| Crystal | Symmetry | Theory | Hole mass [m_e] |
|---|---|---|---|
| monoclinic RhSiO3 | C2/c | ML-r²SCAN+U | 4.2 |